# Predictions of a model fitted to DFT for known or invented materials (not calculations)

Sc2S2O9 (C2) | ML-r2SCAN + SOC | spin-splitting energy ΔE (CB) 0.1 meV
Co10H9I2N3O5 (P-1) | ML-r2SCAN + SOC | spin-splitting energy ΔE (CB) 0.0 meV
V2BaPoO8 (P2_1/c) | ML-r2SCAN + SOC | spin-splitting energy ΔE (CB) 0.0 meV
Te6H6ClCdNO3 (P-1) | ML-r2SCAN + SOC | spin-splitting energy ΔE (CB) 0.0 meV
C15H18MgOP (P2_1) | ML-r2SCAN + SOC | spin-splitting energy ΔE (CB) 0.0 meV
ordered CdSbO2I0.5Br0.5 (Pm) | ML-r2SCAN + SOC | spin-splitting energy ΔE (CB) 3.5 meV
RbZnCO3F (Cm) | ML-r2SCAN + SOC | spin-splitting energy ΔE (CB) 0.0 meV
C13H14ClN (P2_1) | ML-r2SCAN + SOC | spin-splitting energy ΔE (CB) 0.0 meV